Ti3Si2 in P4/mbm, No. 127 was studied in ML-optB86b-vdW, where its formation energy per atom equals -0.81 eV atom⁻¹.
Ca3Mg2In8Fe17Ni3 in R3m was studied in ML-r²SCAN, where its formation energy per atom equals 0.00 eV atom⁻¹.